Machine-learning estimates, not calculations

Task: estimate the ML-r²SCAN+rVV10 result for P63/mmc Ti(0001) on Fm-3m SrF2(110) (remark: this method failed a lab check: work of separation).
Answer: work of separation (WoS) 0.85 J/m²

Q: What does ML-r²SCAN+rVV10 give for P-6m2 LiPd(10-11) on Pcca BiGaO3(001) (remark: this method failed a lab check: work of separation)?
A: The work of separation (WoS) is 1.45 J/m².

Q: What does ML-r²SCAN+rVV10 give for a film of InAs(110) on ZnGeP₂(110)?
A: The work of separation (WoS) is 0.94 J/m².

Q: What does ML-r²SCAN+rVV10 give for Fd-3m LuIr2(100) on Fm-3m LiCl(100) (remark: this method failed a lab check: work of separation)?
A: The work of separation (WoS) is 0.61 J/m².